Neural-network predictions:

Within ML-HSE06 with spin–orbit coupling, an InAs/In₀.₃₁₂₅Al₀.₄₃₇₅Ga₀.₂₅As heterostructure, pseudomorphic on GaAs(001) (remark: this method failed a lab check) is found to have an E_c(second layer) - E_c(first layer) of 0.75 eV.
In0.25Ga0.75As0.1875Sb0.8125/GaAs0.125Sb0.875 on In0.5625Al0.4375As(001) was studied in ML-HSE06 with spin–orbit coupling (remark: this method failed a lab check), where its E_c(second layer) - E_c(first layer) equals 0.19 eV.
Within ML-HSE06 with spin–orbit coupling, a Ga₀.₁₈₇₅In₀.₈₁₂₅As/GaP heterostructure, pseudomorphic on InP(001) (remark: this method failed a lab check) is found to have an E_c(second layer) - E_c(first layer) of 0.47 eV.
Within ML-HSE06 with spin–orbit coupling, a Cd₀.₅Zn₀.₅Se/MgTe₀.₈₇₅S₀.₁₂₅ heterostructure, pseudomorphic on CdTe(001) (remark: this method failed a lab check) is found to have an E_c(second layer) - E_c(first layer) of 1.43 eV.
a ZnTe₀.₆₂₅Se₀.₃₇₅/In₀.₁₈₇₅Al₀.₇₅Ga₀.₀₆₂₅As₀.₆₈₇₅Sb₀.₃₁₂₅ heterostructure, pseudomorphic on InP(001) was studied in ML-HSE06 with spin–orbit coupling (remark: this method failed a lab check), where its E_c(second layer) - E_c(first layer) equals 0.05 eV.
Within ML-HSE06 with spin–orbit coupling, a ZnO/Ga₀.₃₁₂₅Al₀.₆₈₇₅N heterostructure, pseudomorphic on InN(0001) (remark: this method failed a lab check) is found to have an E_c(second layer) - E_c(first layer) of 0.84 eV.
Within ML-HSE06 with spin–orbit coupling, an Al₀.₄₃₇₅In₀.₅₆₂₅As/Ge heterostructure, pseudomorphic on GaAs(110) (remark: this method failed a lab check) is found to have an E_c(second layer) - E_c(first layer) of 0.03 eV.
In0.4375Ga0.5625As0.75Sb0.25/Zn0.375Mg0.625Se0.375Te0.625 on GaSb(001) was studied in ML-HSE06 with spin–orbit coupling (remark: this method failed a lab check), where its E_c(second layer) - E_c(first layer) equals 1.20 eV.
Within ML-HSE06 with spin–orbit coupling, a Mg₀.₂₅Cd₀.₇₅S/Si heterostructure, pseudomorphic on Si₀.₁₂₅Ge₀.₈₇₅(001) (remark: this method failed a lab check) is found to have an E_c(second layer) - E_c(first layer) of -0.18 eV.
In0.5625Ga0.4375As/Al0.3125Ga0.6875As0.125Sb0.875 on AlAs(001) was studied in ML-HSE06 with spin–orbit coupling (remark: this method failed a lab check), where its E_c(second layer) - E_c(first layer) equals 0.61 eV.
a MgS/Cd₀.₆₈₇₅Mg₀.₃₁₂₅Se₀.₁₂₅Te₀.₈₇₅ heterostructure, pseudomorphic on InSb(110) was studied in ML-HSE06 with spin–orbit coupling (remark: this method failed a lab check), where its E_c(second layer) - E_c(first layer) equals 0.03 eV.
AlAs0.1875Sb0.8125/InAs0.125P0.875 on AlAs0.5Sb0.5(110) was studied in ML-HSE06 with spin–orbit coupling (remark: this method failed a lab check), where its E_c(second layer) - E_c(first layer) equals -0.58 eV.
a MgS/Al₀.₆₈₇₅In₀.₃₁₂₅P heterostructure, pseudomorphic on GaAs(001) was studied in ML-HSE06 with spin–orbit coupling (remark: this method failed a lab check), where its E_c(second layer) - E_c(first layer) equals -0.43 eV.
an InP₀.₅₆₂₅As₀.₄₃₇₅/Ga₀.₆₂₅In₀.₃₇₅As heterostructure, pseudomorphic on InP(001) was studied in ML-HSE06 with spin–orbit coupling (remark: this method failed a lab check), where its E_c(second layer) - E_c(first layer) equals -0.09 eV.
Within ML-HSE06 with spin–orbit coupling, an In₀.₃₇₅Ga₀.₆₂₅As₀.₃₇₅Sb₀.₆₂₅/Zn₀.₇₅Mg₀.₂₅S₀.₁₂₅Te₀.₈₇₅ heterostructure, pseudomorphic on GaAs₀.₃₇₅Sb₀.₆₂₅(110) (remark: this method failed a lab check) is found to have an E_c(second layer) - E_c(first layer) of 0.79 eV.
Within ML-HSE06 with spin–orbit coupling, an Al₀.₀₆₂₅Ga₀.₉₃₇₅As₀.₄₃₇₅Sb₀.₅₆₂₅/AlSb heterostructure, pseudomorphic on AlSb(001) (remark: this method failed a lab check) is found to have an E_c(second layer) - E_c(first layer) of 0.94 eV.